Estimated by a model fitted to DFT

At the ML-predicted HSE06 level, the nearest-neighbour pair of one W atom in place of a host Hf atom and W on the Hf sublattice in monoclinic HfO2 (remark: shallow levels aren't counted) shows a E_C − ε(-2/-3) of 0.18 eV.
At the ML-predicted HSE06 level, the Fe-on-Ga substitution paired with substitutional Fe on the In site at nearest-neighbour distance in crystalline InGaZnO4, with Ga and Zn ordered in rows shows a charge-neutral pair binding energy of 0.15 eV.
According to estimated HSE06, vacancy-assisted Se on O sites (with V_O) carrying total charge +2 in β-Ga2O3 has a migration enthalpy of 2.77 eV.
At the ML-HSE06 level, the Ge_Si-Sr_Si complex in α-quartz SiO2 shows a binding energy when E_F lies at the conduction band's bottom of -0.54 eV.
According to ML-predicted HSE06, In on Si's site next to Zn on Si's site in silicon has a pair binding energy for a Fermi level at mid-gap of 0.84 eV.
According to surrogate HSE06, the Sn_Al-Be_i pair in α-Al2O3 (R-3c) has a complex binding energy, Sn_Al(-1) + Be_i(+2) → Sn_Al–Be_i(+1) of 2.21 eV.
At the ML-estimated r2SCAN level, mobile interstitial W [+6] in YF3 (orthorhombic) shows a kinetic barrier to long-range diffusion of 2.64 eV.
According to ML-predicted HSE06, a complex of Pt substituting for Ge and an extra, interstitial Be atom in zinc-blende SiGe (an ordered alloy) (remark: shallow levels aren't counted) has a transition level above valence band (0/-1) of 0.85 eV.
At the ML-estimated HSE06 level, the nearest-neighbour configuration of the Au-on-Si substitution and the Cr_i defect in 3C-SiC (F-43m) shows a fixed-charge binding energy (q = +1) of 2.76 eV.
At the ML-predicted HSE06 level, silver replacing a zirconium atom next to a lanthanum atom occupying a zirconium site in HfZrO4 (Pc) (an ordered alloy) (remark: shallow levels aren't counted) shows a 0/-1 level, VBM-referenced of 0.91 eV.
At the ML-HSE06 level, barium on the zirconium site next to gallium on the zirconium site in monoclinic ZrO2 shows a binding energy associated with Ba_Zr(-2) + Ga_Zr(-1) → Ba_Zr–Ga_Zr(-3) of 0.41 eV.
At the ML-estimated HSE06 level, the nearest-neighbour configuration of a single Na interstitial and an interstitial Na atom in bixbyite In2O3 (Ia-3) shows a binding energy for Na_i(+1) + Na_i(+1) → Na_i–Na_i(+2) of -0.23 eV.
According to estimated HSE06, C on Ga's site next to interstitial K in wurtzite GaN (remark: shallow levels aren't counted) has a thermodynamic +2/0 level above the valence band of 2.81 eV.
According to surrogate HSE06, Sr occupying one Al site and one Mg atom in place of a host Al atom side by side in wurtzite AlN (remark: shallow levels aren't counted) has a ε(0/-1) measured down from the conduction band edge of 4.42 eV.
At the ML-HSE06 level, diffusion of interstitial vanadium in wurtzite ZnO (P63mc, #186) (q = +1) shows a migration barrier of 1.03 eV.
According to ML-HSE06, the 1NN complex of Y at a site normally held by Ti with Zr occupying one Sr site in tetragonal SrTiO3 (I4/mcm) has a charge-neutral pair binding energy of 3.14 eV.